| crystal | theory | remark | Schottky barrier to the conduction band [eV] |
|---|---|---|---|
| YCu5 on diamond(001) | ML-r2SCAN with HSE06 band edges | this method failed a lab check | 4.3 |